# Values estimated by a neural network for materials that may not exist

Calculations on YAlTeO6 (P312) with ML-r2SCAN+rVV10 yield a G of 86 GPa.
With ML-r2SCAN meta-GGA, we obtain for trigonal Nb₄Sc₂MnN (No. 164) a G of 55 GPa.
Calculations on tetragonal Ta₄Rh₄In (No. 139) with ML-r2SCAN meta-GGA yield a G of 75 GPa.
With ML-r2SCAN meta-GGA, we obtain for tetragonal Zr₃Cu₅ (No. 123) a G of 42.9 GPa.
With ML-r2SCAN meta-GGA, we obtain for monoclinic Rh₂Bi₃ (No. 12) a G of 27.4 GPa.
With ML-r2SCAN+rVV10, we obtain for orthorhombic CaCdPCl (No. 33) a G of 14.8 GPa.
With ML-r2SCAN+rVV10, we obtain for LaPaN2Te (I4mm) a G of 44.5 GPa.
Calculations on rhombohedral AgLuSi₂Se₆ (No. 146) with ML-r2SCAN meta-GGA yield a G of 13.7 GPa.
Calculations on tetragonal ordered Mg₀.₅Cd₀.₅In (No. 123) with ML-r2SCAN+rVV10 yield a G of 11.9 GPa.
Calculations on NaSr4BeRh (R3) with ML-r2SCAN meta-GGA yield a G of 7.8 GPa.
Calculations on tetragonal Li₄Y₆Bi₅O₅ (No. 129) with ML-r2SCAN meta-GGA yield a G of 32.4 GPa.
Calculations on orthorhombic MgV₂O₆ (No. 60) with ML-r2SCAN+U yield a G of 71 GPa.